According to ML-r2SCAN+rVV10, Bi(0001) deposited on MgGa2O4(001) (spinel structure) (remark: this method failed a lab check) has a work of separation (WoS) of 0.37 J m-2.

According to ML-r2SCAN+rVV10, Cd(0001) deposited on YSi(010) (CrB structure) (remark: this method failed a lab check) has a work of separation (WoS) of 1.50 J m-2.

At the ML-r2SCAN+rVV10 level, Fe(110) deposited on LiGaO2(100) (β-NaFeO2 structure) (remark: this method failed a lab check) shows a work of separation (WoS) of 2.29 J m-2.

According to ML-r2SCAN+rVV10, La(111) on Al-ended LiAlO2(101) (γ-LiAlO2 structure) (remark: this method failed a lab check) has a work of separation (WoS) of 2.10 J m-2.

At the ML-r2SCAN+rVV10 level, Ba(110) deposited on SrO-terminated SrTiO3(001) (cubic perovskite structure) (remark: this method failed a lab check) shows a work of separation (WoS) of 1.04 J m-2.

At the ML-r2SCAN+rVV10 level, CuAu(101) on TiSi2(001) (C49 structure) (remark: this method failed a lab check) shows a work of separation (WoS) of 2.72 J m-2.

According to ML-r2SCAN+rVV10, Ir(001) deposited on TeO2(101) (paratellurite structure) (remark: this method failed a lab check) has a work of separation (WoS) of 1.44 J m-2.

At the ML-r2SCAN+rVV10 level, Bi(0001) deposited on Li-terminated LiAlO2(101) (γ-LiAlO2 structure) (remark: this method failed a lab check) shows a work of separation (WoS) of 0.25 J m-2.